Within ML-PBEsol+U, on the structure from r2SCAN+U, NiMgP<sub>2</sub>O<sub>7</sub> (space group Cc) is found to have a clamped-ion dielectric permittivity ε(∞) of 3.04. Within ML-r2SCAN+rVV10, Y<sub>4</sub>TeSO<sub>4</sub> (space group Pm-3m) is found to have a ΔH<sub>f</sub> of -3.33 eV/atom.